Estimated by a model fitted to DFT

hexagonal SiC (carborundum) (No. 186), Be diffusing interstitially, 4H, q=0; estimated r2SCAN; migration barrier: 1.7 eV